Estimates for ideal, clean interfaces

Within estimated r²SCAN+rVV10, a ThNi2(0001)/SnSe(100) (Pnma) junction (remark: this method failed a lab check: work of separation) is found to have a work of separation of 1.9 J/m².
Within estimated r²SCAN+rVV10, a body-centered cubic W(100)/Co2B(101) junction is found to have a work of separation of 5.6 J/m².
a Nb(110)/PrScO3(100) junction was studied in estimated r²SCAN+rVV10 (remark: this method failed a lab check: work of separation), where its work of separation equals 2.1 J/m².
a Ti3InN(111)/Cr3C(010) junction was studied in estimated r²SCAN+rVV10, where its work of separation equals 5 J/m².